Predictions of a model fitted to DFT for real and hypothetical materials

## Sm4Zr2TiO12 (I4/mmm, #139)
ML-DFT-r2SCAN results
G: 82 GPa

## Ni2Ir2Pd (R-3m, #166), (0001) surface plane
ML-RPBE results
Ead of N using RPBE: 0.83 eV

## NaAc3GeTe3 (I4132), interstitial Te, in the growth that favours it most
ML-r2SCAN with HSE06 band edges results
remark: further charges may be stable
formation energy (EF = Eg/2): 1.95 eV

## Ni3(AsO4)2 (P1)
ML-r2SCAN+U and HSE06 results
static k value: 8.1